## amorphous Nb18.3B14.4O67.3
ML-DFT (r2SCAN) results
remark: a learned potential made the glass
ε(0): 13

## amorphous Y19Hf15.4Pb6.1O47.6N11.9
ML-DFT (r2SCAN) results
remark: a learned potential made the glass
ε(0): 21

## amorphous La28.1Zr9.9O62
ML-DFT (r2SCAN) results
remark: a learned potential made the glass
ε(0): 26

## amorphous Al17.9K17.5Ta8.3O56.3
ML-DFT (r2SCAN) results
remark: a learned potential made the glass
ε(0): 9

## amorphous Si17.2W13.1Ge4.1O32.8N32.8
ML-DFT (r2SCAN) results
remark: a learned potential made the glass
ε(0): 10

## amorphous zinc-antimony-tellurium-selenium (28 at.% Zn, 16 at.% Sb, 24 at.% Te and 32 at.% Se)
ML-DFT (r2SCAN) results
remark: a learned potential made the glass
ε(0): 21

## amorphous Si65La28Zr7 oxide
ML-DFT (r2SCAN) results
remark: a learned potential made the glass
ε(0): 10

## amorphous Si22.6Ta5.7Nb3.5O68.2
ML-DFT (r2SCAN) results
remark: a learned potential made the glass
ε(0): 6.2